Values estimated by a neural network for materials that may not exist (not simulated directly)

| formula | space group | method | R at λ = 450 nm [%] |
|---|---|---|---|
| Au2Ag9Hf3 | Immm, no. 71 | ML-r²SCAN | 48.8 |